Estimated by a model fitted to DFT

Cu₂CdSiTe₄ (001) (I4̄2m) grown on MgSiAs₂ (101) (I4̄2d) by ML-estimated r2SCAN+rVV10 -> work of separation per unit area 0.78 J/m^2
BaSrTi₂O₆ (110) (I4mm) [perovskite (100)] grown on LaSF (001) (P4/nmm) by ML-estimated r2SCAN+rVV10 -> work of separation per unit area 1.07 J/m^2
YB₁₂ (100) (Fm3̄m) grown on HfO₂ (010) (Pbca) by ML-estimated r2SCAN+rVV10 (remark: this method failed a lab check: work of separation) -> work of separation per unit area 2.8 J/m^2
Pb (111) (Fm3̄m) grown on Cu (111) (Fm3̄m) by ML-estimated r2SCAN+rVV10 -> work of separation per unit area 1.96 J/m^2
ZrSi₂ (010) (Cmcm) grown on TaB (111) (Cmcm) by ML-estimated r2SCAN+rVV10 -> work of separation per unit area 4.21 J/m^2
NbRu (110) (P4/mmm) grown on Fe₃C (110) (Pnma) by ML-estimated r2SCAN+rVV10 -> work of separation per unit area 4.38 J/m^2
PdCu₃ (110) (Pm3̄m) grown on CuAu (110) (P4/mmm) by ML-estimated r2SCAN+rVV10 -> work of separation per unit area 3.06 J/m^2
R-3m Bi(01-12) on Pnna GeAsSe(001) by ML-estimated r2SCAN+rVV10 (remark: this method failed a lab check: work of separation) -> work of separation per unit area 0.27 J/m^2
Co₂AlSi₂ (112̄0) (P3̄m1) grown on PbTe (100) (Fm3̄m) by ML-estimated r2SCAN+rVV10 (remark: this method failed a lab check: work of separation) -> work of separation per unit area 1.11 J/m^2
In (001) (I4/mmm) grown on BaSiF₆ (112̄0) (R3̄m) by ML-estimated r2SCAN+rVV10 (remark: this method failed a lab check: work of separation) -> work of separation per unit area 0.25 J/m^2
Ti₆O (0001) (P3̄1c) grown on Mg₄Nb₂O₉ (0001) (P3̄c1) by ML-estimated r2SCAN+rVV10 (remark: this method failed a lab check: work of separation) -> work of separation per unit area 2.92 J/m^2
SrSn (001) (Cmcm) grown on CuAl₂ (101) (I4/mcm) by ML-estimated r2SCAN+rVV10 -> work of separation per unit area 1.41 J/m^2
La (111) bonded to orthorhombic perovskite-type LaGaO₃ (010) by ML-estimated r2SCAN+rVV10 (remark: this method failed a lab check: a work of adhesion's change between two substrates) -> interface separation energy 3.44 J/m^2
Nb₂AlC (0001) (P6₃/mmc) grown on TbMg (100) (Pm3̄m) by ML-estimated r2SCAN+rVV10 -> work of separation per unit area 3.16 J/m^2
TmTl (110) (Pm3̄m) grown on PtCoO₂ (011̄2) (R3̄m) by ML-estimated r2SCAN+rVV10 -> work of separation per unit area 3.14 J/m^2
NiSb₂ (101) (Pnnm) grown on SrMg₂Sb₂ (101̄1) (P3̄m1) by ML-estimated r2SCAN+rVV10 (remark: this method failed a lab check: work of separation) -> work of separation per unit area 0.67 J/m^2